At the ML-r²SCAN level, Mg2Ca13As3P3O30 [P2_1/c, monoclinic] (at 300 K) shows a lattice thermal conductivity of 1.63 W/(m K).
At the ML-r2SCAN+rVV10 level, InNaF4 [Pbcn, orthorhombic] (at 300 K) shows a lattice thermal conductivity of 2.01 W/(m K).
At the ML-r²SCAN level, GaZr2K2S6 [Cc, monoclinic] (at 300 K) shows a lattice thermal conductivity of 1.13 W/(m K).
At the ML-r2SCAN+rVV10 level, MnLa3O6 [Cmc2_1, orthorhombic] (at 300 K) shows a lattice thermal conductivity of 2.51 W/(m K).
At the ML-r2SCAN+rVV10 level, Cu2CdZnGeS5 [Cm, monoclinic] (at 300 K) shows a lattice thermal conductivity of 5.3 W/(m K).
At the ML-r²SCAN level, AuLi4NaO4 [C2/m, monoclinic] (at 300 K) shows a lattice thermal conductivity of 7.4 W/(m K).
According to ML-r2SCAN+U, FeAs2O6 [C2/m] (at 300 K) has a lattice thermal conductivity of 18.1 W/(m K).
According to ML-r2SCAN+U, SmKF6 [P-1, triclinic] (at 300 K) has a lattice thermal conductivity of 1.35 W/(m K).
According to ML-r²SCAN, InSeO3Cl [Pnma, orthorhombic] (at 300 K) has a lattice thermal conductivity of 2.70 W/(m K).
At the ML-r²SCAN level, K2CuF4 [P21/c] (at 300 K) shows a lattice thermal conductivity of 1.44 W/(m K).
At the ML-r2SCAN+U level, Fe8MgZn3O16 [P-4m2, tetragonal] (at 300 K) shows a lattice thermal conductivity of 17.6 W/(m K).
At the ML-r2SCAN+rVV10 level, Sr5Ba5Se4N4 [Pnc2, orthorhombic] (at 300 K) shows a lattice thermal conductivity of 1.09 W/(m K).
At the ML-r²SCAN level, ScSr2BO5 [Ima2, orthorhombic] (at 300 K) shows a lattice thermal conductivity of 2.34 W/(m K).
According to ML-r²SCAN, LaTi2V2WN9 [P-1] (at 300 K) has a lattice thermal conductivity of 3.8 W/(m K).
According to ML-r2SCAN+U, Fe2Mn6Ta3Cs3O22 [P-1, triclinic] (at 300 K) has a lattice thermal conductivity of 2.80 W/(m K).
According to ML-r2SCAN+rVV10, CaSr4S5 [P1, triclinic] (at 300 K) has a lattice thermal conductivity of 6.2 W/(m K).
According to ML-r²SCAN, Bi8GeSi7O28 [Cm] (at 300 K) has a lattice thermal conductivity of 1.27 W/(m K).
According to ML-r²SCAN, HfMgSeO6 [P321, trigonal] (at 300 K) has a lattice thermal conductivity of 5.0 W/(m K).
According to ML-r2SCAN+U, OsMnO4 [P4_2nm, tetragonal] (at 300 K) has a lattice thermal conductivity of 26.7 W/(m K).
At the ML-r²SCAN level, MoYN3 [Pm, monoclinic] (at 300 K) shows a lattice thermal conductivity of 12.3 W/(m K).
At the ML-r²SCAN level, Sc10Ti3Al3B4O30 [P21/c] (at 300 K) shows a lattice thermal conductivity of 6.6 W/(m K).
At the ML-r²SCAN level, Ac2RhTaO7 [C2/c] (at 300 K) shows a lattice thermal conductivity of 4.1 W/(m K).
At the ML-r2SCAN+rVV10 level, BaMgZnTe3 [Cmcm] (at 300 K) shows a lattice thermal conductivity of 0.97 W/(m K).
According to ML-r²SCAN, NiSi64 [R-3m, rhombohedral] (at 300 K) has a lattice thermal conductivity of 29.9 W/(m K).
At the ML-r²SCAN level, Th2AgYTe6 [P4_2/m, tetragonal] (at 300 K) shows a lattice thermal conductivity of 0.85 W/(m K).
According to ML-r²SCAN, CrLa4Ba2Si3O13 [P-1, triclinic] (at 300 K) has a lattice thermal conductivity of 1.75 W/(m K).
At the ML-r²SCAN level, Ca5O2F8 [P1, triclinic] (at 300 K) shows a lattice thermal conductivity of 2.70 W/(m K).
According to ML-r2SCAN+U, CrMnTiNaP2O11 [P2_1, monoclinic] (at 300 K) has a lattice thermal conductivity of 2.05 W/(m K).
According to ML-r2SCAN+rVV10, Mg2As2Se6 [Fm-3m, cubic] (at 300 K) has a lattice thermal conductivity of 2.14 W/(m K).
According to ML-r2SCAN+U, ZnNiMnO4 [R3] (at 300 K) has a lattice thermal conductivity of 12.5 W/(m K).
According to ML-r²SCAN, Ba2GaNbO6 [P-1] (at 300 K) has a lattice thermal conductivity of 4.7 W/(m K).
According to ML-r2SCAN+rVV10, Ra2NpS6 [P42/nmc] (at 300 K) has a lattice thermal conductivity of 1.80 W/(m K).